{"formula": "Al3MnN4", "sg": "No. 6", "xc": "ML-r2SCAN meta-GGA", "estimated energy band gap [eV]": 0.04}
{"formula": "AlGaAs (Al fraction 0.875)/AlGaAs (Al fraction 0.9375) heterojunction, (001) orientation, at the in-plane lattice constant of GaAs", "xc": "ML-HSE06 with spin–orbit coupling", "remark": "this method failed a lab check", "conduction band offset of Al0.9375Ga0.0625As with respect to Al0.875Ga0.125As [eV]": -0.04}
{"formula": "amorphous Hf0.8Ga0.2O1.9 on monolayer MoTe2", "xc": "ML-r2SCAN with hybrid band edges", "remark": "a learned potential made the glass; this method failed a lab check", "conduction band offset of Hf0.8Ga0.2O1.9 with respect to MoTe2 [eV]": 1.51}
{"formula": "molybdenum(111) contact to α-In2Se3 monolayer (octahedral indium down)", "xc": "ML-r2SCAN+rVV10", "work per unit area to rigidly separate the interface [J/m²]": 4.28}
{"formula": "Mg8ZnIn2", "sg": "Immm", "xc": "ML-r2SCAN meta-GGA", "shear elastic modulus [GPa]": 20.9}
{"formula": "CuIrNa2H6", "sg": "No. 164", "xc": "ML-r2SCAN meta-GGA", "effective mass of electrons [mₑ]": 0.57}
{"formula": "Y(O2)(OH)·3H2O", "sg": "No. 11", "xc": "ML-HSE06 hybrid DFT", "estimated energy band gap [eV]": 6.19}
{"formula": "TaHfGe", "sg": "No. 129", "case": "(001) surface", "xc": "ML-r2SCAN+rVV10", "work function [eV]": 3.10}